Machine-learning estimates (not calculations):

At the ML-r2SCAN, quasi-harmonic to first order level, YNb2Zn (Pmma) shows a mean linear thermal expansion coefficient at 300 K from r2SCAN of 10.0 ×10⁻⁶ K⁻¹.